ML estimates for possibly hypothetical materials

formula	symmetry	system	functional	remark	result
ScSi(001) on top of ferroelectric orthorhombic HfO2(110), fit 3	-	-	ML-r2SCAN+rVV10	this method failed a lab check	work of separation 1.76 J/m²
Ce3(RuO3)2Cl3	P6_3/m	-	ML-r2SCAN+U	without LO-TO splitting	highest zone-center phonon frequency 674 cm-1
amorphous Li57Nb43 oxide	-	-	ML-r2SCAN+rVV10	a learned potential made the glass	formation energy -2.69 eV/atom
Ba3Sc4O9	P-1	-	ML-r2SCAN0	-	electronic permittivity 3.64
Nd2WO6	Pmn2_1	neodymium-site vacancy	ML-HSE06 hybrid DFT	further charges may be stable; 4f levels left out	transition level above valence band (0/-1) 1.66 eV
As0.56Se0.44 glass	-	-	ML-r2SCAN+D3	a learned potential made the glass	formation energy 0.02 eV/atom
Mg3Te2S(0001) surface	P-3m1	-	ML-r2SCAN+rVV10	-	ionization energy 5.25 eV
Cu3InO6	Cmmm	Cu–In antisite pair, charge: 0	ML-r2SCAN meta-GGA	-	energy to exchange two nearby atoms 0.89 eV